Estimates, from a fitted model

Table. ML-estimated static dielectric constant.
oxygen difluoride (OF2): 3.12
RbEu4BS3O5: 12.8
Gd6FePPb6O25: 19.7
Sr1.4Ba0.6TbNbCe0.018O6.04: 32.8
KSn0.2Ti0.8S3 [P4mm]: 22.1
VNd2O4 [#139]: 17.0
Lu6TeO12 [R-3]: 14.2
Sr5Ti2C3O15: 36.4
VTiCeSe6: 25.3
Sr2LaSbO6 [#148]: 18.0
Ti3Nb3Al3Rh4O24: 17.6
Mg0.8Be0.2S: 11.0
Ba5Ga10HgI2O20: 11.0
KBr·2H2O: 5.9
Fe1.4Al0.6O3: 17.5
CeTiTaS6: 41.7
BeAlSnO5H: 9.3
PbZr0.1Ti0.9O3 [#99]: 133
ZnAs2PbS6: 21.0
CuCa2Si2O7: 9.4
TaDyBa2O6: 35.3
Ba0.67Eu0.33ZrO3: 35.8
TaMn2CrO6: 23.3
Ga3Sr2Sb3O14: 12.0
CsCF5: 4.04
Cs2CS3: 6.6
Co2PHO5: 7.6
Hg2AgClO2: 9.9
WTa4Sr5S17: 29.7
Ca0.6Sr0.4I2 [#58]: 6.8
MnCoPd2O6: 13.1
calcium orthotellurate (Ca3TeO6): 12.7